# Properties predicted by machine learning for materials that may not exist

- NaBaBe3As3 (P4/nmm, tetragonal), (001) facet: ML-r²SCAN surface energy γ 0.35 J m⁻²
- Y2Pd2Au (Immm, orthorhombic), (112) facet: ML-r²SCAN surface energy γ 1.12 J m⁻²
- Ba2Zn4In2TePd24 (P4mm), (100) surface: ML-r²SCAN surface energy γ 1.21 J m⁻²
- Ho3InAs (Pm-3m, cubic), (100) facet: ML-r²SCAN surface energy γ 0.96 J m⁻²
- Sn2Zr25Br48 (R3m), (11-20) surface: ML-r2SCAN+rVV10 surface energy γ 0.48 J m⁻²
- BiScCl8 (Pnma, orthorhombic), (001) facet: ML-r²SCAN surface energy γ 0.03 J m⁻²
- inverse perovskite Ba3GeO (Pnma, orthorhombic), (011) facet: ML-r²SCAN surface energy γ 0.54 J m⁻²
- Zr6BeBa11 (P-62m, hexagonal), (30-34) facet: ML-r²SCAN surface energy γ 0.42 J m⁻²
- Ni2PtSn4 (C2/m), (201) surface: ML-RPBE surface energy γ 0.73 J m⁻²
- CaGa2O4 (P21/c, monoclinic), (101) facet: ML-r²SCAN surface energy γ 1.19 J m⁻²
- Nb24AlGa8Fe4 (I-4m2, tetragonal), (100) facet: ML-r²SCAN surface energy γ 2.32 J m⁻²
- Ba2MnF6 (P-3m1), (10-10) surface: ML-r²SCAN surface energy γ 0.56 J m⁻²
- BaSe2Au (P21, monoclinic), (011) facet: ML-r²SCAN surface energy γ 0.35 J m⁻²
- Ag16CdZn7Si8Se32 (I-4, tetragonal), (112) facet: ML-r²SCAN surface energy γ 0.40 J m⁻²
- La3RuTe (Pnma, orthorhombic), (011) facet: ML-GGA-PBEsol surface energy γ 0.70 J m⁻²
- La2MoO6 (Aea2, orthorhombic), (100) facet: ML-r²SCAN surface energy γ 0.69 J m⁻²
- LiFeIr3Ga (P-6, hexagonal), (11-21) facet: ML-r²SCAN surface energy γ 2.03 J m⁻²
- NH4Na2Tl3Be2InAlF14 (P1, triclinic), (01-1) facet: ML-r²SCAN surface energy γ 0.27 J m⁻²
- AgMg2PS4 (I-42m, tetragonal), (110) facet: ML-r2SCAN+rVV10 surface energy γ 0.59 J m⁻²
- Ca2In9Sn (P2/m, monoclinic), (111) facet: ML-r²SCAN surface energy γ 0.44 J m⁻²
- Zn2Sb (P4/nmm, tetragonal), (100) facet: ML-r²SCAN surface energy γ 0.43 J m⁻²
- Li2Pd5H3 (I4/mmm, tetragonal), (001) facet: ML-r²SCAN surface energy γ 1.18 J m⁻²
- NiPd2Sb4 (C2/m, monoclinic), (101) facet: ML-r²SCAN surface energy γ 0.69 J m⁻²
- NiGa32As32 (R3m, rhombohedral), (10-14) facet: ML-r²SCAN surface energy γ 0.88 J m⁻²
- Mn4Ni15Sn (P4/mmm, tetragonal), (001) facet: ML-r²SCAN surface energy γ 1.90 J m⁻²
- LiLaB9 (P4/mmm, tetragonal), (113) facet: ML-r²SCAN surface energy γ 1.86 J m⁻²
- Hf3Mg3O (Fd-3m, cubic), (211) facet: ML-r²SCAN surface energy γ 1.42 J m⁻²
- Nb5GaSb2 (I4/mcm, tetragonal), (101) facet: ML-r²SCAN surface energy γ 1.77 J m⁻²
- CaSc2O4 (Fd-3m, cubic), (111) facet: ML-GGA-PBEsol surface energy γ 1.52 J m⁻²
- VTi (Fd-3m, cubic), (211) facet: ML-r²SCAN surface energy γ 2.20 J m⁻²
- Pr3Sc6Ga19Cu6Rh2 (P6/mmm, hexagonal), (11-22) facet: ML-r²SCAN surface energy γ 1.32 J m⁻²
- V3Pd2 (R-3, rhombohedral), (21-31) facet: ML-r²SCAN surface energy γ 2.04 J m⁻²